According to ML-r2SCAN, a neutral vacant Y site (VY) in Y₂TiCo₂ (Immm) (at the Y-rich extreme) has an E_form of 2.61 eV. According to ML-r2SCAN, a neutral vacant Pt site (VPt) in NbRuPt (Cmcm) (at the Pt-rich extreme) has an E_form of 2.61 eV. At the ML-r2SCAN+rVV10 level, a neutral vacant La site (VLa) in La₆Sn₂SbSe₃ (C2/m) (at the La-rich extreme) shows an E_form of 3.96 eV. According to ML-r2SCAN+rVV10, a neutral vacant Zn site (VZn) in CdZnS₂ (I4̄2d) (at the Zn-rich extreme) has an E_form of 4.65 eV.